# Output of a DFT surrogate for real and hypothetical materials

formula & theory & remark & electron barrier [eV] \\
\hline
Ni3Si deposited on AlGaAs2 (001) & ML-r2SCAN with HSE06 band edges & this method failed a lab check & 0.94 \\